Estimates, from a fitted model

compound | ML-estimated lattice contribution to the thermal conductivity [W/(m K)]
MgCdSn [F-43m, No. 216], 2.89
BaMn1.8Co0.2Sb2 [I4/mmm], 1.62
K3BaP2Se2, 0.81
Nb0.85Ru0.3Fe0.7Sb, 9.2
Cs3Al0.85Ga0.15As2 [P2_1/c, No. 14], 0.447
AlTiS3, 4.75
Na2.4Cs0.6N [P6_3/mmc, No. 194], 1.36
CrOSb2 [P4/nmm, No. 129], 4.04